Surrogate-model predictions

Ca(110) [Fm-3m] on PaAs(100) [Fm-3m] / ML-estimated r2SCAN+rVV10 / work of separation W$_{sep}$: 1.2 J/m²
I4/mmm Mn2Au(001) on Pnma YCrO3(100) / ML-estimated r2SCAN+rVV10 (remark: this method failed a lab check: work of separation) / work of separation W$_{sep}$: 2.1 J/m²
MoTe$_{2}$(0001) [P6$_{3}$/mmc] on TlF$_{3}$(010) [Pnma] / ML-estimated r2SCAN+rVV10 / work of separation W$_{sep}$: 0.6 J/m²
MgTe(11-20) [P6$_{3}$mc] on Bi$_{2}$Se$_{3}$O$_{10}$(100) [C2/c] / ML-estimated r2SCAN+rVV10 / work of separation W$_{sep}$: 0.5 J/m²
Tm(10-10) [P6$_{3}$/mmc] on NaBr(100) [Fm-3m] / ML-estimated r2SCAN+rVV10 (remark: this method failed a lab check: work of separation) / work of separation W$_{sep}$: 0.5 J/m²
PtTe$_{2}$(0001) [P-3m1] on NaH(100) [Fm-3m] / ML-estimated r2SCAN+rVV10 (remark: this method failed a lab check: work of separation) / work of separation W$_{sep}$: 0.3 J/m²
Pt$_{2}$Ge(11-21) [P-62m] on Mg(10-11) [P6$_{3}$/mmc] / ML-estimated r2SCAN+rVV10 / work of separation W$_{sep}$: 2.9 J/m²
MoC(10-11) [P-6m2] on RbLaO$_{2}$(10-14) [R-3m] / ML-estimated r2SCAN+rVV10 (remark: this method failed a lab check: work of separation) / work of separation W$_{sep}$: 0.9 J/m²
Fd-3m SrPd2(110) on P4/mmm TiAl(101) / ML-estimated r2SCAN+rVV10 / work of separation W$_{sep}$: 2.9 J/m²
TaB$_{2}$(0001) [P6/mmm] on ZrMo$_{2}$(111) [Fd-3m] / ML-estimated r2SCAN+rVV10 / work of separation W$_{sep}$: 6.6 J/m²
P63/mmc MoS2(0001) on R-3 CaPtF6(11-20) / ML-estimated r2SCAN+rVV10 / work of separation W$_{sep}$: 0.3 J/m²
P6/mmm VB2(10-11) on Cmcm HfTe5(010) / ML-estimated r2SCAN+rVV10 / work of separation W$_{sep}$: 0.7 J/m²
V$_{5}$Si$_{3}$(101) [I4/mcm] on Ti$_{3}$O(10-10) [P-31c] / ML-estimated r2SCAN+rVV10 / work of separation W$_{sep}$: 4.3 J/m²
Ti$_{2}$AlN(0001) [P6$_{3}$/mmc] on Ti$_{5}$Si$_{3}$(10-10) [P6$_{3}$/mcm] / ML-estimated r2SCAN+rVV10 / work of separation W$_{sep}$: 4.7 J/m²
Immm Nb3B4(001) on P63mc CdSe(11-20) / ML-estimated r2SCAN+rVV10 (remark: this method failed a lab check: work of separation) / work of separation W$_{sep}$: 2 J/m²
CuAu$_{3}$(100) [Pm-3m] on VIr$_{3}$(100) [Pm-3m] / ML-estimated r2SCAN+rVV10 / work of separation W$_{sep}$: 5 J/m²
PrBr$_{3}$(11-20) [P6$_{3}$/m] on BaHBr(001) [P4/nmm] / ML-estimated r2SCAN+rVV10 / work of separation W$_{sep}$: 0.3 J/m²
NbSe$_{2}$(0001) [P6$_{3}$/mmc] on Mg(10-11) [P6$_{3}$/mmc] / ML-estimated r2SCAN+rVV10 / work of separation W$_{sep}$: 1.5 J/m²
Sr$_{2}$Nb$_{2}$O$_{7}$(010) [Cmc2$_{1}$] on MgAl$_{2}$O$_{4}$(110) [Fd-3m] / ML-estimated r2SCAN+rVV10 / work of separation W$_{sep}$: 1.2 J/m²
ZrGe(010) [Pnma] on CaS(100) [Fm-3m] / ML-estimated r2SCAN+rVV10 (remark: this method failed a lab check: work of separation) / work of separation W$_{sep}$: 0.7 J/m²
LaPb$_{3}$(100) [Pm-3m] on V$_{2}$AlC(0001) [P6$_{3}$/mmc] / ML-estimated r2SCAN+rVV10 / work of separation W$_{sep}$: 2.9 J/m²
PbS (111) on RbLaS₂ (0001) / ML-estimated r2SCAN+rVV10 / work of separation W$_{sep}$: 0.9 J/m²
YGe$_{3}$(021) [Cmcm] on Si(110) [Fd-3m] / ML-estimated r2SCAN+rVV10 (remark: this method failed a lab check: work of separation) / work of separation W$_{sep}$: 2.1 J/m²
HfW$_{2}$(111) [Fd-3m] on MgAl$_{2}$Se$_{4}$(0001) [R-3m] / ML-estimated r2SCAN+rVV10 (remark: this method failed a lab check: work of separation) / work of separation W$_{sep}$: 1.1 J/m²
SmRh(100) [Pm-3m] on RuO$_{2}$(101) [P4$_{2}$/mnm] / ML-estimated r2SCAN+rVV10 / work of separation W$_{sep}$: 4.5 J/m²
Ba$_{3}$SiO$_{5}$(001) [I4/mcm] on PrAlO$_{3}$(01-12) [R-3c] / ML-estimated r2SCAN+rVV10 / work of separation W$_{sep}$: 2.1 J/m²
TlSbTe$_{2}$(10-14) [R-3m] on PbTe(100) [Fm-3m] / ML-estimated r2SCAN+rVV10 / work of separation W$_{sep}$: 0.7 J/m²
Mo$_{3}$Te$_{4}$(01-12) [R-3] on ZrS(001) [P4/nmm] / ML-estimated r2SCAN+rVV10 / work of separation W$_{sep}$: 0.5 J/m²
K(110)/Li$_{3}$PO$_{4}$(110) (lithiophosphate type) interface / ML-estimated r2SCAN+rVV10 (remark: this method failed a lab check: a work of adhesion's change between two substrates) / work of separation W$_{sep}$: 0.4 J/m²
HfO$_{2}$(100) [Pca2$_{1}$] on SiO$_{2}$(110) [I-42d] / ML-estimated r2SCAN+rVV10 / work of separation W$_{sep}$: 3 J/m²
PrPt$_{2}$(111) [Fd-3m] on Ta$_{2}$C(0001) [P-3m1] / ML-estimated r2SCAN+rVV10 / work of separation W$_{sep}$: 3.9 J/m²
TiSi$_{2}$(001) [Fddd] on CuI(0001)B [P6$_{3}$mc] / ML-estimated r2SCAN+rVV10 (remark: this method failed a lab check: work of separation) / work of separation W$_{sep}$: 1.1 J/m²